Estimates from a network trained on simulations for possibly hypothetical materials.

ML-r2SCAN predicts that intermetallic Hf$_{3}$Ti$_{2}$Al$_{4}$ (C2/m, monoclinic) has a density of states at the Fermi energy of 0.571 per eV per atom.
ML-r2SCAN predicts that intermetallic YCoGa$_{2}$ (P4$_{3}$32, cubic) has a density of states at the Fermi energy of 0.539 per eV per atom.
ML-r2SCAN predicts that intermetallic Rh$_{2}$Mg$_{5}$ (Pbam, orthorhombic) has a density of states at the Fermi energy of 0.344 per eV per atom.
ML-r2SCAN+rVV10 gives rhodium palladium telluride (Rh$_{5}$PdTe$_{12}$) (C2/c, monoclinic) a density of states at the Fermi energy of 0.395 per eV per atom.